{"formula": "Ti2CrPtN", "sg": "P4/mmm", "xc": "ML-r2SCAN", "bulk resistivity at room temperature [μΩ cm]": 38}
{"formula": "BaHgSn", "sg": "P63mc", "xc": "ML-r2SCAN", "bulk resistivity at room temperature [μΩ cm]": 95}
{"formula": "WCrCo2B2", "sg": "Pmn21", "xc": "ML-r2SCAN", "bulk resistivity at room temperature [μΩ cm]": 52}
{"formula": "Ru2TiGe", "sg": "P63/mmc", "xc": "ML-r2SCAN", "bulk resistivity at room temperature [μΩ cm]": 117}
{"formula": "Zr5Si3", "sg": "P63/mcm", "xc": "ML-r2SCAN", "bulk resistivity at room temperature [μΩ cm]": 40}
{"formula": "Ca2NiZn2", "sg": "Ibam", "xc": "ML-PBEsol", "bulk resistivity at room temperature [μΩ cm]": 29}
{"formula": "TaMnRh2", "sg": "I4/mmm", "xc": "ML-PBEsol", "bulk resistivity at room temperature [μΩ cm]": 25}
{"formula": "YGeAl3", "sg": "P63/mcm", "xc": "ML-PBEsol", "bulk resistivity at room temperature [μΩ cm]": 18}
{"formula": "Ti4Be3", "sg": "R3m", "xc": "ML-r2SCAN", "bulk resistivity at room temperature [μΩ cm]": 60}
{"formula": "Rh2BTi5", "sg": "Imm2", "xc": "ML-r2SCAN", "bulk resistivity at room temperature [μΩ cm]": 100}
{"formula": "FeAg2Al7", "sg": "P4/mnc", "xc": "ML-PBEsol", "bulk resistivity at room temperature [μΩ cm]": 32}
{"formula": "K3Pt7B2", "sg": "R-3m", "xc": "ML-r2SCAN", "bulk resistivity at room temperature [μΩ cm]": 23}
{"formula": "TaCu2", "sg": "Cmcm", "xc": "ML-r2SCAN", "bulk resistivity at room temperature [μΩ cm]": 18}
{"formula": "Zr2Sc2C3", "sg": "C2/m", "xc": "ML-r2SCAN", "bulk resistivity at room temperature [μΩ cm]": 30}
{"formula": "Sc9C7N2", "sg": "P-6m2", "xc": "ML-PBEsol", "bulk resistivity at room temperature [μΩ cm]": 48}
{"formula": "Y2MnPd", "sg": "P4/mmm", "xc": "ML-r2SCAN", "bulk resistivity at room temperature [μΩ cm]": 32}
{"formula": "Nb3GeC", "sg": "Cmcm", "xc": "ML-r2SCAN", "bulk resistivity at room temperature [μΩ cm]": 42}
{"formula": "Rh2TaAl", "sg": "I4/mmm", "xc": "ML-r2SCAN", "bulk resistivity at room temperature [μΩ cm]": 28}
{"formula": "Lu2Hf3Si3B11", "sg": "P2/m", "xc": "ML-PBEsol", "bulk resistivity at room temperature [μΩ cm]": 12}
{"formula": "Mn8V10Tc2OsC5", "sg": "Amm2", "xc": "ML-r2SCAN", "bulk resistivity at room temperature [μΩ cm]": 65}
{"formula": "Mg4PdAg", "sg": "F-43m", "xc": "ML-r2SCAN", "bulk resistivity at room temperature [μΩ cm]": 11}
{"formula": "V3Cr3As2", "sg": "R32", "xc": "ML-PBEsol + SOC", "bulk resistivity at room temperature [μΩ cm]": 40}
{"formula": "Y3HfAs4", "sg": "Pm-3m", "xc": "ML-r2SCAN", "bulk resistivity at room temperature [μΩ cm]": 23}
{"formula": "Li3Zr2PbN2", "sg": "R-3", "xc": "ML-r2SCAN", "bulk resistivity at room temperature [μΩ cm]": 28}
{"formula": "Ta2Nb2C3", "sg": "C2/m", "xc": "ML-PBEsol", "bulk resistivity at room temperature [μΩ cm]": 21}
{"formula": "ZrTaTiNbC3", "sg": "R-3m", "xc": "ML-r2SCAN", "bulk resistivity at room temperature [μΩ cm]": 27}
{"formula": "Ba2Sr3Ca3La2Ni25", "sg": "I4/mmm", "xc": "ML-PBEsol", "bulk resistivity at room temperature [μΩ cm]": 38}
{"formula": "Ba2ScN", "sg": "Immm", "xc": "ML-r2SCAN", "bulk resistivity at room temperature [μΩ cm]": 50}
{"formula": "Hf5Sc6Bi4S20", "sg": "Cmmm", "xc": "ML-r2SCAN", "bulk resistivity at room temperature [μΩ cm]": 77}
{"formula": "Ca3Rh2Au", "sg": "P4/mmm", "xc": "ML-PBEsol + SOC", "bulk resistivity at room temperature [μΩ cm]": 10}
{"formula": "Sc13Al4In2Ru", "sg": "P-3", "xc": "ML-r2SCAN", "bulk resistivity at room temperature [μΩ cm]": 146}
{"formula": "Fr2Cl", "sg": "P-3m1", "xc": "ML-PBEsol", "bulk resistivity at room temperature [μΩ cm]": 28}